Neural-network predictions for possibly hypothetical materials

Calculations on amorphous YAlON (25.3 at.% Y, 16.1 at.% Al, 51.6 at.% O and 7 at.% N) with ML-r2SCAN+rVV10 (remark: a learned potential made the glass) yield a density of 4.5 g/cm³.
With ML-r2SCAN+D3, we obtain for amorphous S-Te-As (9 at.% Te and 5 at.% As, balance S) (remark: a learned potential made the glass) a formation energy of 0.1 eV/atom.
With ML-r2SCAN, we obtain for KLa₂NbS₄ (space group P3₁, No. 144) a hole mass of 1.4 m_e.
Calculations on AgYO₂ (space group P3̄m1, No. 164) with ML-r2SCAN (remark: without LO-TO splitting) yield a top optical phonon of 592 cm-1.